Approximate values from a learned model for real and hypothetical materials (not calculations):

Within ML-r2SCAN+rVV10, Zr19Hf15.9Al4.8O27.2N33.2 glass (remark: a learned potential made the glass) is found to have a formation energy E_f of -2.51 eV per atom.

Within ML-DFT (r2SCAN), NaSnO(AsO4) [C2/c] is found to have a clamped-ion dielectric permittivity ε(∞) of 3.18.

Rh3WO6 [P-1, No. 2] was studied in ML-hybrid DFT (HSE06), where its predicted bandgap energy equals 0.21 eV.

Within ML-r2SCAN+rVV10, K3Bi [Fm-3m, No. 225] is found to have a hole effective mass mh* of 2.28 m0.

Sn2AlTe [R-3m] was studied in ML-r2SCAN+rVV10, where its predicted bandgap energy equals 0.00 eV.

C10H10Cl2HgN6O2(011) surface [P-1, No. 2] was studied in ML-DFT (r2SCAN), where its ionization energy equals 6.62 eV.

InSb(110) deposited on Mg3NF3(100) was studied in ML-r2SCAN+rVV10 with HSE06 band edges, where its ΔEv (InSb relative to Mg3NF3) equals 2.62 eV.

ZrO2 with a Ca3Au metal gate, with 4.5 interfacial O atoms per nm² was studied in ML-DFT (r2SCAN) (remark: a learned potential made the glass), where its work of separation W_sep without relaxation equals 3.35 J/m2.

Within an ML model of a dielectric-dependent hybrid + spin-orbit coupling, the interface of β-AlInxGa1−xO3 (x = 0.5) with β-(AlxGa1−x)2O3 (x = 0.75), (010) orientation, at the in-plane lattice constant of β-Ga2O3 (remark: this method failed a lab check) is found to have a ΔEv (β-AlIn0.5Ga0.5O3 relative to β-Al1.5Ga0.5O3) of 0.08 eV.

PdH on a SiGe(100) substrate was studied in ML-r2SCAN with HSE06 band edges (remark: this method failed a lab check), where its barrier height ΦBn equals 0.74 eV.

Within ML-DFT (r2SCAN), CaFeIn(110) surface [P4mm, No. 99] is found to have a work function φ of 3.42 eV.

Within ML-r2SCAN+rVV10, Al32Si4Ca4O60 glass (remark: a learned potential made the glass) is found to have a density of 3.01 g/cc.

Within ML-r2SCAN+rVV10, Re(0001) on B-ended TiB2(0001) (aluminium diboride structure) (remark: this method failed a lab check) is found to have a work of separation (WoS) of 5.60 J/m2.

Within ML-DFT (r2SCAN), the (010) surface of AgHgCdTe3 [C2/m] is found to have a surface energy σ of 0.18 J/m2.

Within ML-DD-r2SCANH with spin-orbit coupling, CuBe4Na7O16 [C2/m, No. 12] is found to have a predicted bandgap energy of 4.58 eV.

Y8Mn2Al4SiSbTe17 [P-1, No. 2] was studied in ML-DFT (r2SCAN), where its predicted bandgap energy equals 0.61 eV.

Within ML-DFT (r2SCAN), TiCoNiCu(100) surface [F-43m, No. 216] is found to have a work function φ of 4.35 eV.

Mg2IrH5 [P4/nmm, No. 129] was studied in ML-DFT (r2SCAN), where its hole effective mass mh* equals 0.80 m0.

Within ML-r2SCAN+rVV10, C3H6N7NaS2(11-2) surface [C2/c, No. 15] is found to have a surface energy σ of 0.23 J/m2.

Within ML-r2SCAN+rVV10, Sb2B3N3TeI [R32, No. 155] is found to have a predicted bandgap energy of 0.89 eV.

Within ML-r2SCAN+rVV10 with HSE06 band edges, CoAl(110)/4H-type SiC(11−20) is found to have a barrier height ΦBn of 1.49 eV.

Within ML-r2SCAN+rVV10, gallium-germanium-tellurium glass (6 at.% Ga, 62 at.% Ge and 32 at.% Te) (remark: a learned potential made the glass) is found to have a density of 5.40 g/cc.

AuSn4(001)/SrO(100) was studied in ML-r2SCAN+rVV10 (remark: this method failed a lab check), where its work of interfacial separation equals 0.69 J/m2.

Within ML-DFT (r2SCAN), a single copper impurity atom in ω-Hf is found to have a dissolution energy from the elemental solute of 0.66 eV.

Cs4BeTl2As2F14(100) surface [Fm-3m, No. 225] was studied in ML-DFT (r2SCAN), where its surface energy σ equals 0.11 J/m2.

Within ML-r2SCAN+rVV10, a bilayer of Nb3I8 (remark: this method failed a lab check) is found to have an interlayer separation energy of 0.246 J/m2.

A neutral O monovacancy in Ta2Se2O11 [C2/c, No. 15] (O-rich regime) was studied in ML-hybrid DFT (HSE06), where its E_f equals 1.22 eV.

Within ML-r2SCAN with HSE06 band edges, vanadium replacing Bi in Bi2Si2O7 [C2/m, No. 12] (remark: further charges may be stable) is found to have a (0/−) acceptor level above the valence band of 2.74 eV.

Within ML-DFT (r2SCAN), MnCu3Ge2S6 [I4/mmm, No. 139] (remark: without LO-TO splitting) is found to have a highest optical phonon frequency at Γ of 337 cm-1.

NaLaTe2 [R-3m, No. 166] was studied in ML-r2SCAN, without spin-orbit coupling, averaged at 300 K, where its direction-averaged hole mass equals 0.89 m0.

The (110) surface of BaCaHfZrO6 [F-43m] was studied in ML-r2SCAN+rVV10, where its ionization energy equals 5.95 eV.

Ga2VBr8 [C2/m] was studied in ML-r2SCAN+U+rVV10, where its compression modulus equals 13.2 GPa.